Surrogate-model predictions

ML-predicted r2SCAN+rVV10 predicts that a film of NiAs(101̄0) on ScAlN₂(110) [wurtzite (10-10)] (remark: this method failed a lab check: work of separation) has an ideal work of separation of 1.27 J m-2.